{"formula": "HfIr₃(110) contact to ErNiSb(110)", "xc": "ML-r2SCAN+rVV10 with HSE06 band edges", "remark": "this method failed a lab check; 4f levels left out", "barrier height ΦBn [eV]": 0.28}
{"formula": "Ni₃Sn₄(001) contact to Ge₄As₂Te₇(0001)", "xc": "ML-r2SCAN+rVV10 with HSE06 band edges", "remark": "this method failed a lab check", "barrier height ΦBn [eV]": 0.11}